Surrogate-model predictions

| crystal | symmetry | system | functional | result |
|---|---|---|---|---|
| diamond cubic Si | - | $\mathrm{Sn_{Si}}$–$\mathrm{Pd_{Si}}$ center | ML-HSE06 | pairing energy (energy released on pairing) for neutral pair from neutral constituents 0.24 eV |
| theta-Al$_2$O$_3$ | - | $\mathrm{Co_{i}}$–$\mathrm{N_{O}}$ center | ML-HSE06 | pairing energy (energy released on pairing) for $\mathrm{N_{O}}$[−] + $\mathrm{Co_{i}}$[+] ⇌ ($\mathrm{N_{O}}$-$\mathrm{Co_{i}}$)[0] 1.1 eV |
| β-Si$_3$N$_4$ | P6$_3$/m | $\mathrm{P_{N}}$–$\mathrm{Ga_{Si}}$ center | surrogate HSE06 | pairing energy (energy released on pairing) for $\mathrm{Ga_{Si}}$[0] + $\mathrm{P_{N}}$[2+] ⇌ ($\mathrm{Ga_{Si}}$-$\mathrm{P_{N}}$)[2+] 2.19 eV |
| monoclinic HfO2 | P21/c | Sr on Hf's site next to interstitial Fe | surrogate HSE06 | pairing energy (energy released on pairing) for $\mathrm{Sr_{Hf}}$[2−] + $\mathrm{Fe_{i}}$[0] ⇌ ($\mathrm{Sr_{Hf}}$-$\mathrm{Fe_{i}}$)[2−] 0.35 eV |